In place of calculations or measurements, all entries below give a machine-learned model's estimate of what the named method would yield. Some random noise has been added.

Our ML-r²SCAN+rVV10 estimate of the work of separation after relaxation for a film of cobalt(0001) on rock salt-structured barium oxide (001) with a sheet density of 3.9e14 B atoms per cm² at the interface (remark: this method failed a lab check: a work of adhesion's change between two substrates) is about 2.80 J/m2.
ML-HSE06 hybrid DFT puts the Eb (positive if bound) for neutral pair from neutral constituents for the vacancy-carbon pair (v_La–C_La) in hexagonal lanthanum(III) oxide (P-3m1) at about 4.1 eV.
For substitutional vanadium on the Hf site complexed with substitutional P on the O site in o-HfO2 (Pca21), the complex binding energy (positive means attraction) for neutral pair from neutral constituents at the ML-HSE06 hybrid DFT level of theory is 4.58 eV.
For the segregation energy for a substitutional Te atom where a-Zn0.7Zr0.3O1.3 meets silicon(001) (remark: an idealized interface; a learned potential made the glass), the ML-r2SCAN meta-GGA value is -0.95 eV.
ML-r2SCAN meta-GGA segregation energy (negative when the best interface site is more stable than a site inside the semiconductor) for Zn at a site normally held by Si where lutetium meets silicon(111) (remark: an idealized interface): -2.3 eV.
Next is a substitutional Ge atom at the interface between gold and silicon(110) (remark: an idealized interface), where ML-r2SCAN meta-GGA puts the dopant segregation energy (positive if the dopant prefers the semiconductor interior to every interface site) at 0.2 eV.
The ML-r2SCAN meta-GGA segregation energy (negative when the best interface site is more stable than a site inside the semiconductor) for substitutional Bi on the Si site at the interface that SiGe(001) forms with scandium (hcp) (remark: an idealized interface) is -1.0 eV.
In this work, the trap binding energy (last interstitial only, all species neutral, positive if trapped) for an interstitial Ta atom bound to the vacancy-centred Be3V cluster in diamond cubic Si (Fd-3m) at the ML-HSE06 hybrid DFT level is 2.4 eV.
The ML-r2SCAN meta-GGA result for the bulk-to-interface transfer energy (dopant energy at the best interface site minus that in the semiconductor) of a single C atom replacing Si at the buried interface of zinc (hcp)-covered silicon(001) (remark: an idealized interface) is -0.4 eV.
Checked the ML-r²SCAN+rVV10 relaxed adhesion energy (work per area to split the interface, minimized over which surface keeps the impurity) for the vanadium(110)-on-orthorhombic perovskite-structured lanthanum indate (100) interface carrying 9.6 atoms/nm² of C (remark: this method failed a lab check: a work of adhesion's change between two substrates) and got 1.4 J/m2.
For the binding energy (positive if they attract) (between neutral defects) of Sb on O's site next to W on Al's site in α-Al2O3 (R-3c), ML-HSE06 hybrid DFT yields 1.3 eV.
For the 1NN complex of Mg on the W sublattice with a single C atom replacing Se in single-layer tungsten diselenide, we find the ML-HSE06 hybrid DFT pair binding energy (neutral charge states, negative if unbound) to be 1.2 eV.
The ML-r2SCAN meta-GGA energy of segregation (dopant at the optimal interface site minus dopant in the semiconductor) for the platinum (fcc)/germanium(111) heterointerface hosting a single Al interstitial (remark: an idealized interface) is -4.5 eV.
Note that the ML-HSE06 hybrid DFT total association energy (energy released when the vacancy and all dopants come together, all species neutral) for a complex of one vacancy and one Be and one Zn on adjoining lattice sites in diamond cubic Si (Fd-3m) is 3.44 eV.
Within the ML-r2SCAN meta-GGA approximation, the relaxed adhesion energy (work per area to split the interface, minimized over which surface keeps the impurity) for ruthenium(0001) on rock salt-structured magnesium oxide (110) with 0.40 ML of S between them (remark: not checked against measurements) takes the value about 0.36 J/m2.
The bulk-to-interface transfer energy (dopant energy at the best interface site minus that in the semiconductor) for one Ga atom in place of a host Si atom at the boundary between silicon(001) and a film of a-Al2Hf2O7 (remark: an idealized interface; a learned potential made the glass), according to ML-r2SCAN meta-GGA, is -0.2 eV.
Within ML-HSE06 hybrid DFT, the binding energy (positive if they attract) (between neutral defects) for a complex of a P-for-O substitution and an interstitial H atom (P$_{\mathrm{O}}$–H$_{\mathrm{i}}$) in monoclinic HfO$_{2}$ comes to 3.3 eV.
When nickel(111) on Hf-terminated orthorhombic perovskite-structured strontium hafnate (101) with Cl at a coverage of 0.43 ML between them (remark: not checked against measurements) is treated with ML-r2SCAN meta-GGA, the interfacial work of separation is 0.2 J/m2.
